Neural-network predictions (not first-principles results).

Compound  Space group  System  Functional  Remark  Result
F1 S1 Y1  R-3m, #166  -  ML-DFT (r2SCAN)  -  hole effective mass 1.04 mₑ
(101) Al1 Ho1 Ir1 surface  Pnma, #62  -  an ML model of the study of adsorption in HSE06 (starting from r2SCAN's structures)  -  hybrid-DFT (HSE06) adsorption energy for *H -0.74 eV
Y7WSi8O28  P1  -  ML-HSEsol  -  formation energy per atom -3.29 eV atom⁻¹
F6 Sr1 Tc1  R-3m, #166  evaluated at temperature T = 300 K  ML-DFT (r2SCAN)  -  lattice thermal conductivity κl in the absence of isotopic disorder 1.35 W/(m K)
Cr1 N1 Si1 Th1  P4/nmm, #129  -  ML-DFT (r2SCAN)  -  ωp 2.35 eV
(100) O12 Pb4 Sn1 Zr3 surface  I4mm, #107  from the bulk band edges  ML-DFT (r2SCAN)  -  ionization potential (IP) 5.53 eV
fluorite-type NiSi2(111)/trigonal CaMg2N2(10-11) stack  -  -  ML-r2SCAN+rVV10 with HSE06 band edges  this method failed a lab check  Schottky barrier height for electrons 1.53 eV
Fe1 O10 Sb1 V5  P2_12_12_1, #19  evaluated at temperature T = 300 K  ML-r2SCAN+U  -  lattice thermal conductivity κl in the absence of isotopic disorder 4.0 W/(m K)